A fitted model's guesses

compound & theory & remark & formation energy [eV/atom] \\
\hline
amorphous Te47Si38B15 oxide & ML-r2SCAN+rVV10 & a learned potential made the glass & -1.96 \\
amorphous Fe43Si29Al28 oxide & ML-r2SCAN+rVV10 & a learned potential made the glass & -2.70 \\
amorphous Sn$_{0.81}$Al$_{0.14}$In$_{0.05}$O$_{1.905}$ & ML-r2SCAN+rVV10 & a learned potential made the glass & -1.91 \\
amorphous S$_{16}$Se$_{50}$Si$_{34}$ & ML-r2SCAN+rVV10 & a learned potential made the glass & -0.43 \\
amorphous Al$_{31}$Cr$_{11}$Ta$_{17}$Zr$_{41}$ & ML-DFT-r2SCAN & a learned potential made the glass & -0.07 \\
amorphous Ni$_{0.6}$H$_{0.4}$ (2.115 g/cm3) & ML-r2SCAN+rVV10 & a learned potential made the glass & 0.15 \\
amorphous B$_{18}$Ca$_{34}$Nb$_{48}$ & ML-DFT-r2SCAN & a learned potential made the glass & 0.15 \\
amorphous Co62Ta34W4 & ML-DFT-r2SCAN & a learned potential made the glass & 0.06 \\
amorphous Al51Co49 oxynitride with 27% N & ML-r2SCAN+rVV10 & a learned potential made the glass & -2.05 \\
amorphous In$_{2}$O$_{3}$-Ga$_{2}$O$_{3}$-WO$_{3}$ (36 mol% Ga$_{2}$O$_{3}$ and 24.6 mol% WO$_{3}$, balance In$_{2}$O$_{3}$) & ML-r2SCAN+rVV10 & a learned potential made the glass & -1.95 \\
amorphous Si$_{0.94}$B$_{0.06}$O$_{x}$N$_{y}$ (N/(N+O) = 0.23) & ML-r2SCAN+rVV10 & a learned potential made the glass & -2.41 \\
amorphous Ni43Bi40Si17 oxide & ML-r2SCAN+rVV10 & a learned potential made the glass & -1.74 \\
amorphous Al57La43 oxynitride with 31% N & ML-r2SCAN+rVV10 & a learned potential made the glass & -2.80 \\
amorphous As$_{51}$Ge$_{20}$Se$_{29}$ & ML-r2SCAN+rVV10 & a learned potential made the glass & 0.00 \\
amorphous P$_{21}$Se$_{45}$Te$_{34}$ & ML-r2SCAN+rVV10 & a learned potential made the glass & 0.06 \\
amorphous Fe$_{5}$Mo$_{63}$Si$_{32}$ & ML-DFT-r2SCAN & a learned potential made the glass & -0.06 \\
amorphous Ge$_{50}$In$_{4}$Se$_{46}$ & ML-r2SCAN+rVV10 & a learned potential made the glass & -0.12 \\
amorphous Si$_{0.66}$Lu$_{0.34}$O$_{x}$N$_{y}$ (N/(N+O) = 0.48) & ML-r2SCAN+rVV10 & a learned potential made the glass & -2.27 \\
amorphous ZnO-SnO$_{2}$-WO$_{3}$ (28 mol% SnO$_{2}$ and 8 mol% WO$_{3}$, balance ZnO) & ML-r2SCAN+rVV10 & a learned potential made the glass & -1.72 \\
amorphous Ta$_{2}$O$_{5}$-B$_{2}$O$_{3}$ (40 mol% B$_{2}$O$_{3}$, balance Ta$_{2}$O$_{5}$) & ML-r2SCAN+rVV10 & a learned potential made the glass & -2.83 \\
amorphous C41Si59 at 2.608 g/cm³ & ML-r2SCAN+rVV10 & a learned potential made the glass & 0.25 \\
amorphous Ga$_{23}$Mg$_{41}$Se$_{13}$Sr$_{23}$ & ML-r2SCAN+rVV10 & a learned potential made the glass & -0.50 \\
amorphous Ge54Ti42Nb4 oxide & ML-r2SCAN+rVV10 & a learned potential made the glass & -2.40 \\
amorphous Co$_{14}$Fe$_{76}$P$_{10}$ & ML-DFT-r2SCAN & a learned potential made the glass & -0.01 \\